Surrogate-model predictions

Task: estimate the ML-estimated HSE06 result for Cu on Hf's site next to interstitial vanadium (V, which isn't a vacancy) in HfO2 (Pca21) (remark: shallow levels aren't counted).
Answer: transition level above valence band (+1/0) 2.21 eV